Surrogate-model predictions

| Compound | Method | Remark | W_sep [J/m2] |
|---|---|---|---|
| film of cubic AgBr (100) on cubic CdS (100) | ML-predicted r2SCAN+rVV10 | - | 0.8 |
| Fm-3m Co2MnGa(100) on Fm-3m Ag(100) | ML-predicted r2SCAN+rVV10 | - | 3.2 |
| film of fcc Cu (111) on monoclinic ZnWO₄ (110) | ML-predicted r2SCAN+rVV10 | this method failed a lab check: work of separation | 1.1 |
| film of cubic Ag₂O (110) on trigonal CdAs₂O₆ (101̄1) | ML-predicted r2SCAN+rVV10 | - | 1.2 |
| film of tetragonal Ba₂ZnN₂ (001) on rhombohedral Ba₂PCl (101̄4) | ML-predicted r2SCAN+rVV10 | - | 0.6 |
| film of orthorhombic SnS (100) on trigonal Ac₂O₃ (0001) | ML-predicted r2SCAN+rVV10 | - | 0.6 |
| CuAu(101) on SiO2(101) (α-cristobalite structure) | ML-predicted r2SCAN+rVV10 | this method failed a lab check: a work of adhesion's change between two substrates | 0.4 |
| film of A15 Nb₃Au (100) on cubic AuZn (100) | ML-predicted r2SCAN+rVV10 | - | 3.5 |
| P6/mmm LaCu2(0001) on Fd-3m LaRh2(111) | ML-predicted r2SCAN+rVV10 | - | 2.8 |
| Ru (0001)–Ca-terminated CaZrO₃ (010) (orthorhombic perovskite structure) interface | ML-predicted r2SCAN+rVV10 | this method failed a lab check: a work of adhesion's change between two substrates | 1.2 |
| film of rhombohedral CdCl₂ (0001) on trigonal CaCd₂P₂ (0001) | ML-predicted r2SCAN+rVV10 | - | 0.3 |
| P6/mmm LaZn5(10-10) on P-1 Nb2Se9(001) | ML-predicted r2SCAN+rVV10 | this method failed a lab check: work of separation | 2.3 |